Learned estimates of DFT results for real and hypothetical materials (not calculations)

1. Ag9Li3Sb4Te16 in No. 12: ML-HSE06 predicted band gap 0.00 eV
2. R-3m AgScO2(0001) on Pnma GeS(100): ML-r2SCAN+rVV10 with HSE06 band edges valence offset (film less substrate) 0.15 eV
3. InPdSb in No. 216: ML-r²SCAN bulk modulus 92 GPa
4. 1L-MoTe2/NiSi2(110) interface: ML-r2SCAN+rVV10 with HSE06 band edges (remark: this method failed a lab check) electron barrier 0.81 eV
5. Al4Sn2Mo3 in No. 129: ML-r²SCAN shear modulus 93 GPa
6. 1L-SnSe2/Al(100) interface: ML-r2SCAN+rVV10 with HSE06 band edges (remark: this method failed a lab check) electron barrier 0.29 eV
7. Si-Zr-O-N glass (cation ratio Si:Zr = 82:18, N/(N+O) = 0.19): ML-r2SCAN+rVV10 (remark: a learned potential made the glass) Young's modulus 95 GPa
8. TaSrSbO6 in No. 4, (001)-oriented surface, from the bulk band edges: ML-HSE06 ionization energy 6.14 eV
9. Co–Hf–B glass (80 at.% Co, 6 at.% Hf and 14 at.% B): ML-r²SCAN (remark: a learned potential made the glass) formation energy 0.01 eV/atom
10. Cs7Rb7Ge2P14S30 in P-1: ML-r2SCAN+rVV10 predicted band gap 2.51 eV
11. Ba2Hf3O8 in C2/m, at 300 K: ML-r²SCAN isotopically pure lattice thermal conductivity 5.4 W/(m K)
12. tetrapotassium divanadate in No. 12: ML-r2SCANh (remark: without LO-TO splitting) highest zone-center phonon 956 cm⁻¹
13. Pt3Pd4GaSc3Mg3 in No. 129: ML-r²SCAN formation energy -0.95 eV per atom
14. bismuthyl chloride in No. 129: ML-r2SCAN+rVV10 mean lattice thermal conductivity with one isotope of each element at 300 K by the Boltzmann equation in r2SCAN 4.0 W/(m K)
15. Ga3Hf2 in No. 43, neutral Hf vacancy, Hf-rich limit: ML-r²SCAN formation energy 2.86 eV
16. AuCsSe in No. 63, H interstitial: ML-r2SCAN+rVV10 with HSE06 band edges (remark: further charges may be stable) transition level above valence band (0/-1) 1.41 eV